Estimates for ideal, clean interfaces

## Ni<sub>3</sub>Se<sub>2</sub>(10-11)/AlP(110)
ML-predicted r2SCAN+rVV10 results
remark: this method failed a lab check: work of separation
work per unit area to separate the interface into two free surfaces: 0.78 J m-2

## Mg(0001)/Ni<sub>3</sub>Si(111)
ML-predicted r2SCAN+rVV10 results
work per unit area to separate the interface into two free surfaces: 2.65 J m-2

## Bi(01-12)/NbIr(100)
ML-predicted r2SCAN+rVV10 results
work per unit area to separate the interface into two free surfaces: 2.69 J m-2

## P4/nmm BaHCl(001) on P42/mnm TiO2(110)
ML-predicted r2SCAN+rVV10 results
work per unit area to separate the interface into two free surfaces: 0.43 J m-2

## P4/mmm FePt(001) on R-3c Zr3O(10-11)
ML-predicted r2SCAN+rVV10 results
work per unit area to separate the interface into two free surfaces: 4.31 J m-2

## In(001)/RuGa<sub>2</sub>(111)
ML-predicted r2SCAN+rVV10 results
remark: this method failed a lab check: work of separation
work per unit area to separate the interface into two free surfaces: 1.71 J m-2

## ThTe(110)/LuS(100)
ML-predicted r2SCAN+rVV10 results
work per unit area to separate the interface into two free surfaces: 1.5 J m-2

## Au(100)/NdSe<sub>2</sub>(100)
ML-predicted r2SCAN+rVV10 results
remark: this method failed a lab check: work of separation
work per unit area to separate the interface into two free surfaces: 1.1 J m-2

## Ccce AuSn4(010) on R3m MoS2(0001)
ML-predicted r2SCAN+rVV10 results
remark: this method failed a lab check: work of separation
work per unit area to separate the interface into two free surfaces: 0.34 J m-2

## monoclinic MoO<sub>2</sub>(100)/Nb<sub>5</sub>Te<sub>4</sub>(110)
ML-predicted r2SCAN+rVV10 results
work per unit area to separate the interface into two free surfaces: 0.77 J m-2

## Pm-3m PaIr3(110) on Pm-3m ScPt3(111)
ML-predicted r2SCAN+rVV10 results
work per unit area to separate the interface into two free surfaces: 4.3 J m-2

## YNi<sub>2</sub>(110)/MoP<sub>2</sub>(010)
ML-predicted r2SCAN+rVV10 results
work per unit area to separate the interface into two free surfaces: 3.18 J m-2

## Ti<sub>3</sub>AlC(100)/YbSi<sub>2</sub>(11-20)
ML-predicted r2SCAN+rVV10 results
work per unit area to separate the interface into two free surfaces: 2.77 J m-2

## Cu<sub>2</sub>ZnSiS<sub>4</sub>(010)/CaZn<sub>2</sub>P<sub>2</sub>(0001)
ML-predicted r2SCAN+rVV10 results
work per unit area to separate the interface into two free surfaces: 0.6 J m-2

## Nb<sub>3</sub>Se<sub>4</sub>(10-10)/GeAsSe(001)
ML-predicted r2SCAN+rVV10 results
remark: this method failed a lab check: work of separation
work per unit area to separate the interface into two free surfaces: 0.81 J m-2

## Zr<sub>2</sub>Si(001)/ZrW<sub>2</sub>(111)
ML-predicted r2SCAN+rVV10 results
work per unit area to separate the interface into two free surfaces: 4.81 J m-2